## antifluorite Na₂O (111) deposited on cubic LiCl (100)
ML-r2SCAN+rVV10 with HSE06 band edges results
valence offset (film less substrate): 3.10 eV

## Pt₂GaIn(100) surface (P2₁, no. 4)
ML-r2SCAN+rVV10 results
work function: 4.57 eV

## non-crystalline S₉₁W₉
ML-r2SCAN+rVV10 results
remark: a learned potential made the glass
Young's modulus: 12.1 GPa

## ScPt₃ on top of SiGe (100)
ML-r2SCAN with HSE06 band edges results
remark: this method failed a lab check
electron barrier: 0.67 eV

## non-crystalline Si₀.₅₃Al₀.₃₁Ta₀.₁₆O₁.₃₅N₀.₃₈
ML-r2SCAN+rVV10 results
remark: a learned potential made the glass
Young's modulus: 117 GPa

## CsLiO(110) surface (I4/mmm, no. 139), from the bulk band edges
ML-HSE06 results
ionization energy: 3.07 eV

## GeSi₃ (P4̄m2, no. 115), La in an interstitial position
an ML model of the study of a defect (r2SCAN, against HSE06's band edges) results
remark: further charges may be stable
defect's formation energy in mid-gap, under the growth that favours it: 4.93 eV

## ZnSeO₄ (Pnma, no. 62), Cl on the O site
ML-r2SCAN with HSE06 band edges results
remark: further charges may be stable
transition level above valence band (+1/0): 2.62 eV